Every entry in this file is a machine-learned estimate of what the listed functional would return, not a calculated or measured result. Some random noise has been added.

The ML-estimated HSE06 result for the neutral-pair binding energy of a defect pair in silicon with the Cd-on-Si substitution next to the Sr-on-Si substitution is about 1.6 eV.
For a system consisting of a vacancy whose nearest neighbours include three Se and one Bi in germanium (remark: all defects neutral), the ML-estimated HSE06 cumulative binding energy is 7.9 eV.
For the nearest-neighbour pair of a single Zn vacancy and C on the Zn sublattice in wurtzite ZnO, ML-estimated HSE06 gives the pair stabilization energy (energy saved by combining two neutral defects into a neutral complex) as about 3.6 eV.
For an interstitial Mo atom with substitutional As on the N site as its nearest neighbour in AlN, ML-estimated HSE06 gives the pair binding energy (energy of the isolated neutral defects minus that of the neutral pair) as 1.3 eV.
Question: For Te on the O sublattice in the first coordination shell of Au at an interstitial site in CeO2 (Fm-3m), what is the pair binding energy (energy of the isolated neutral defects minus that of the neutral pair) in ML-estimated HSE06? Answer: 1.0 eV.
When the Bi-on-O substitution directly beside an interstitial N atom in HfO2 (P21/c) is treated with ML-estimated HSE06, the binding energy (energy released when two neutral defects form a neutral pair) is 3.1 eV.
Property: relaxed separation work (lower of the values for leaving the impurity on the film or on the substrate); system: Pd(111) in contact with rutile-type RuO2(100) across an interface containing 2.9 atoms/nm² of O (remark: not checked against measurements); ML-estimated r2SCAN value: 1.3 J/m2.
What does ML-estimated HSE06 give for the neutral-state binding energy of the Bi_S substitutional defect directly beside a single Se atom replacing S in bulk 2H-WS2? 0.0 eV.
Entry for Au at an interstitial site at the interface that SiGe(001) forms with Pd2Ge (Fe2P type) (remark: an idealized interface): ML-estimated r2SCAN segregation energy (best interface site versus semiconductor bulk, negative values favour pile-up) = -2.63 eV.
[ML-estimated r2SCAN+rVV10] The relaxed separation energy per unit area for the Au(001)/V-ended aluminium diboride-type VB2(0001) boundary decorated with 5.4 atoms/nm² of Zr (remark: this method has passed no lab check, and failed one on pairs that react) is 4.2 J/m².
Property: association energy (energy released on pairing, with all species neutral); system: Sn occupying one Ca site immediately neighbouring La occupying one Ca site in CaF2; ML-estimated HSE06 value: 1.3 eV.
The short answer is that the ML-estimated r2SCAN+rVV10 interfacial work of separation (both surfaces relaxed, impurity retained by the one that binds it more strongly) for WC-ended ζ-Fe2N-type W2C(110) coated with RuAl(110), with 0.17 ML of N at the boundary (remark: this method has passed no lab check, and failed one on pairs that react) is 4.03 J/m².
[ML-estimated r2SCAN] The interface segregation energy (lowest-energy interface site minus semiconductor bulk site) for an extra vanadium atom between lattice sites at an interface site in the La/Si(110) stack (remark: an idealized interface) is -1.8 eV.
